Estimates for ideal, clean interfaces

CuGaTe2(110) [I-42d] with a CuInO2(01-12) [R-3m] overlayer / estimated r²SCAN+rVV10 / work of interfacial separation: 0.9 J m⁻²
Ba2ZnO3(001) [C2/c] with an Au(110) [Fm-3m] overlayer / estimated r²SCAN+rVV10 (remark: this method failed a lab check: work of separation) / work of interfacial separation: 1.01 J m⁻²
Ca2Pt3O8(0001) [R-3m] with a Sb2Te(0001) [P-3m1] overlayer / estimated r²SCAN+rVV10 (remark: this method failed a lab check: work of separation) / work of interfacial separation: 0.43 J m⁻²
MgSe(100) [Fm-3m] with a Sr3Ti2O7(001) [I4/mmm] overlayer / estimated r²SCAN+rVV10 / work of interfacial separation: 1.22 J m⁻²
Im-3m Na(100) on P21/m Pt6Si5(001) / estimated r²SCAN+rVV10 / work of interfacial separation: 1.79 J m⁻²
Pm-3m YAg(110) on R-3m RbLaO2(10-14) / estimated r²SCAN+rVV10 (remark: this method failed a lab check: work of separation) / work of interfacial separation: 1.1 J m⁻²
P63/mmc Re(0001) on Cmcm NiB(111) / estimated r²SCAN+rVV10 / work of interfacial separation: 5.02 J m⁻²
Ga2AsP(001) [P-4m2] [zincblende (100)] with a CoAl(110) [Pm-3m] overlayer / estimated r²SCAN+rVV10 (remark: this method failed a lab check: work of separation) / work of interfacial separation: 1.92 J m⁻²
BaS3(100) [P-421m] with a NbN(100) [Fm-3m] overlayer / estimated r²SCAN+rVV10 (remark: this method failed a lab check: work of separation) / work of interfacial separation: 0.97 J m⁻²
Sr2GeSe4(010) [Ama2] with a Ru2Si(010) [Pnma] overlayer / estimated r²SCAN+rVV10 (remark: this method failed a lab check: work of separation) / work of interfacial separation: 1.3 J m⁻²
NiGe(001) [Pnma] with a HfIr3(100) [Pm-3m] overlayer / estimated r²SCAN+rVV10 / work of interfacial separation: 4.13 J m⁻²
C2/m TaSb2(10-1) on I4122 CdAs2(110) / estimated r²SCAN+rVV10 (remark: this method failed a lab check: work of separation) / work of interfacial separation: 0.89 J m⁻²
Ti2Se(100) [Pnnm] with a Mo3Ga(100) [Pm-3n] overlayer / estimated r²SCAN+rVV10 / work of interfacial separation: 3.64 J m⁻²
Li2Se(111) [Fm-3m] with a Mg(0001) [P63/mmc] overlayer / estimated r²SCAN+rVV10 (remark: this method failed a lab check: work of separation) / work of interfacial separation: 0.28 J m⁻²
Al3Sc(111) on top of SnO2(100) / estimated r²SCAN+rVV10 (remark: this method failed a lab check: a work of adhesion's change between two substrates) / work of separation (WoS): 3.71 J m⁻²
ZrRh3(100) [Pm-3m] with a WC(10-10) [P-6m2] overlayer / estimated r²SCAN+rVV10 / work of interfacial separation: 5.81 J m⁻²